## non-crystalline Te₆₅Se₂₆Ga₉
ML-r²SCAN with HSE06's shift results
remark: a learned potential made the glass; this method failed a lab check
predicted Tauc gap: 0.63 eV

## amorphous Si70Ge30 oxynitride with 70% N
ML-r²SCAN with HSE06's shift results
remark: a learned potential made the glass; this method failed a lab check
predicted Tauc gap: 4.10 eV

## non-crystalline Ta₂O₅-SiO₂-TeO₂ (45.1 mol% SiO₂ and 4.5 mol% TeO₂, balance Ta₂O₅)
ML-r²SCAN with HSE06's shift results
remark: a learned potential made the glass; this method failed a lab check
predicted Tauc gap: 4.82 eV

## non-crystalline SiO₂-TiO₂-Y₂O₃ (37.7 mol% TiO₂ and 4.7 mol% Y₂O₃, balance SiO₂)
ML-r²SCAN with HSE06's shift results
remark: a learned potential made the glass; this method failed a lab check
predicted Tauc gap: 4.57 eV

## non-crystalline ZrO₂-Al₂O₃-SiO₂ (22 mol% Al₂O₃ and 11 mol% SiO₂, balance ZrO₂)
ML-r²SCAN with HSE06's shift results
remark: a learned potential made the glass; this method failed a lab check
predicted Tauc gap: 5.36 eV

## non-crystalline Se₅₀Ge₃₀As₁₂Ti₈
ML-r²SCAN with HSE06's shift results
remark: a learned potential made the glass; this method failed a lab check
predicted Tauc gap: 1.21 eV

## non-crystalline SiO₂-La₂O₃-MgO-HfO₂ (13 mol% La₂O₃, 7.9 mol% MgO and 4.5 mol% HfO₂, balance SiO₂)
ML-r²SCAN with HSE06's shift results
remark: a learned potential made the glass; this method failed a lab check
predicted Tauc gap: 6.51 eV

## non-crystalline HfO₂-SrO (40 mol% SrO, balance HfO₂)
ML-r²SCAN with HSE06's shift results
remark: a learned potential made the glass; this method failed a lab check
predicted Tauc gap: 5.44 eV

## non-crystalline SiO₂-doped B₂O₃ (9.5 mol% SiO₂)
ML-r²SCAN with HSE06's shift results
remark: a learned potential made the glass; this method failed a lab check
predicted Tauc gap: 8.05 eV

## non-crystalline Ta₂O₅-SnO₂-Al₂O₃ (29.1 mol% SnO₂ and 12.8 mol% Al₂O₃, balance Ta₂O₅)
ML-r²SCAN with HSE06's shift results
remark: a learned potential made the glass; this method failed a lab check
predicted Tauc gap: 4.59 eV

## amorphous Co60La40 oxide
ML-r²SCAN with HSE06's shift results
remark: a learned potential made the glass; this method failed a lab check
predicted Tauc gap: 3.95 eV

## non-crystalline ZrO₂-Nb₂O₅-HfO₂ (21.2 mol% Nb₂O₅ and 19.4 mol% HfO₂, balance ZrO₂)
ML-r²SCAN with HSE06's shift results
remark: a learned potential made the glass; this method failed a lab check
predicted Tauc gap: 4.37 eV